Estimated by a model fitted to DFT

Q: What does estimated DFT (r2SCAN) give for vacancy-assisted diffusion of substitutional Sr on B sites in zinc-blende boron nitride (q=-4)?
A: The migration barrier is 3.74 eV.

Q: What does ML-predicted DFT (r2SCAN) give for interstitial Ta (Taᵢ) diffusion in cuprite copper(I) oxide (q=+2)?
A: The migration barrier is 0.82 eV.

Q: What does surrogate DFT (r2SCAN) give for C migration by the vacancy mechanism in ZrO2 in P21/c (monoclinic, on O's site, paired with a vacancy of O, charge +2)?
A: The migration barrier is 2.25 eV.

Q: What does surrogate DFT (r2SCAN) give for W migration by the vacancy mechanism in SiC in F-43m (3C, on C's site, paired with a vacancy of C, charge +1)?
A: The migration barrier is 5.57 eV.

Task: estimate the ML-estimated DFT (r2SCAN) result for interstitial Sr (Srᵢ) diffusion in cadmium telluride (q=+2).
Answer: migration barrier 1.07 eV

Q: What does ML-predicted DFT (r2SCAN) give for interstitial C (Cᵢ) diffusion in ordered zinc-blende SiGe (q=+2)?
A: The migration barrier is 0.8 eV.

Q: What does surrogate DFT (r2SCAN) give for Si migration by the interstitial mechanism in YOF in R-3m (rhombohedral, charge +4)?
A: The migration barrier is 2.18 eV.

Q: What does ML-DFT (r2SCAN) give for interstitial Be (Beᵢ) diffusion in gallium(III) phosphide (q=+2)?
A: The migration barrier is 0.73 eV.